# Approximate values from a learned model for real and hypothetical materials (not simulated directly)

Q: What does ML-r2SCAN meta-GGA give for Rb4CdSb2 in R-3m, no. 166?
A: The formation energy per atom is -0.55 eV atom⁻¹.

Task: estimate the ML-RPBE result for the (100) surface of Ga2Te5 (digallium pentatelluride) in I4/m, no. 87.
Answer: N adsorption energy (RPBE) 2.20 eV

Q: What does ML-r2SCAN+rVV10 with HSE06 band edges give for Fm-3m NaI(100) on Amm2 KNbO3(100)?
A: The VBO (NaI − KNbO3) is 1.22 eV.

Task: estimate the ML-r2SCAN with HSE06 band edges result for S on O's site in C14H16N2O2 in P21 (in the growth that favours it most) (remark: further charges may be stable).
Answer: defect formation energy at mid-gap 0.45 eV

Q: What does ML-HSE06 hybrid DFT give for La2CuGaO6 in R-3, no. 148?
A: The optical dielectric constant is 6.27.

Q: What does ML-r2SCAN+rVV10 give for Si2Se in Cmcm?
A: The bulk modulus K is 39.7 GPa.

Q: What does ML-r2SCAN with HSE06 band edges give for Bi on Li's site in LiBiTe2 in R-3m (remark: further charges may be stable)?
A: The donor level (+/0) above Ev is 1.32 eV.

Q: What does ML-r2SCAN+rVV10 give for amorphous Ga44In37Sn19 oxide (remark: a learned potential made the glass)?
A: The mass density (ρ) is 6.21 g/cm³.

Q: What does ML-r2SCAN meta-GGA give for RbSnPuO6 in P6_322, no. 182?
A: The effective hole mass is 5.6 m_e.

Q: What does ML-r2SCAN+rVV10 give for Ba2Ca2Bi3 in C2/m?
A: The electron band mass is 0.59 m_e.

Q: What does ML-r2SCAN with HSE06 band edges give for vanadium substituting for ruthenium in CuRuO(AsO4) in P2_1, no. 4 (remark: further charges may be stable)?
A: The acceptor level (0/-) above Ev is 1.19 eV.

Task: estimate the ML-r2SCAN+rVV10 result for non-crystalline Zr0.77Lu0.23Ox (remark: a learned potential made the glass).
Answer: E_form -3.71 eV atom⁻¹